Output of a DFT surrogate for known or invented materials (not first-principles results)

K2Ag2GeTe4 (space group Fddd) was studied in ML-r2SCAN meta-GGA, where its vibrational free energy (298 K) equals -73 meV/atom.